These calculated values have been blurred a little, so none is exact.

Question: For a Σ13(510) GB in W with B_i (site 1) + P_W (roomy site), what is the grain boundary segregation energy per defect in approximate r²SCAN? Answer: -2.3 eV.
With exchange and correlation described by approximate r2SCAN with HSE06 band edges, the n-SBH for the EuSi₂/ZnSe(001) contact (remark: this method failed a lab check: a barrier's change between two contacts on one III–V crystal; this method failed a lab check: a barrier's change between two nitrides or other such compounds on Si or Ge) is about 0.5 eV.
What does approximate r²SCAN give for the segregation energy from bulk In₀.₅Al₀.₅As of Cu as an interstitial at the interface of In0.5Al0.5As on In0.5Ga0.5As(001) (1.44×10¹⁴ per cm²)? about -0.1 eV.
System: interstitial In (Inᵢ) diffusion in fluorite-type CaF₂ (Fm3̄m, q=+3) (remark: r2SCAN's barrier changed by -0.52 eV from the smaller supercell to the larger, so it may not be converged in the cell's size; In r2SCAN a form with the displaced host atom further from the guest, or the host further rearranged, lies up to 0.4 eV below the lowest compact form; The lowest form's or the saddle's largest moves, in the smaller cell and then in HSE06, add up to over 0.8 Å, so HSE06's value is less sure); functional: approximate HSE06; migration energy (E_m) for three-dimensional transport: 1.9 eV.
Estimated pairing energy (> 0 is attractive) for La_Hf⁻¹ + Ti_Hf⁰ -> (La_Hf–Ti_Hf)⁻¹ for the La_Hf–Ti_Hf complex in zircon-type HfSiO₄ (approximate r²SCAN): 0.36 eV.
Checked the approximate r²SCAN grain boundary segregation energy per defect for a Σ11(113) grain boundary in Cu with O in hole 1, in a 2-fold cell and got -0.4 eV.
For tetragonal InGaSb₂(100) [zincblende (110)] on top of rhombohedral CaPtF₆(011̄2), the approximate r2SCAN+rVV10 with HSE06 band edges valence-band offset (InGaSb₂ minus CaPtF₆) is 3.92 eV.
Q: What is the approximate r²SCAN lowest calculated energy vs. the NN pair (charge 0, separation 4.57 Å) for the Ag_Zn–Cl_O complex in ZnO? A: about 0.32 eV.
The short answer is that the approximate HSE06 metastable (+3/+2) charge transition level below the CBM for the Be_Ga–S_O complex in monoclinic Ga₂O₃ is about 1.86 eV.
Approximate r2SCAN+rVV10 with HSE06 band edges valence-band offset (Bi₂Al₄O₉ minus Ge) for mullite-type Bi₂Al₄O₉(100) on top of cubic Ge(110): -2.86 eV.
Estimated upper bound on the 3D migration barrier for interstitial Co (Coᵢ) diffusion in β-Ga₂O₃ (C2/m, q=+1, unpaired electrons: 2) (approximate r²SCAN): about 1.68 eV.
